## amorphous Ta37Mg37As26 oxynitride with 40% N
ML-r²SCAN results
remark: a learned potential made the glass
formation energy: -2.0 eV/atom

## Sr<sub>2</sub>V<sub>3</sub>HIrO<sub>10</sub>(010) surface (Pnma)
ML-r²SCAN+U+rVV10 results
ionization potential: 4.3 eV

## Cr<sub>2</sub>Se<sub>3</sub> (P-1)
ML-r²SCAN results
mean lattice thermal conductivity with one isotope of each element at 300 K by the Boltzmann equation in r2SCAN: 6 W/(m K)

## Ba3Zr on amorphous ZrO2 with 2 O/nm² between them
ML-r²SCAN results
remark: a learned potential made the glass; this method failed a lab check
effective work function: 3.5 eV